Surrogate-model predictions

At the ML-HSE06 level, a complex of interstitial N and interstitial vanadium in monoclinic hafnium(IV) oxide [P21/c] (remark: shallow levels aren't counted) shows an E_CBM - E(5+/4+) of 4.61 eV.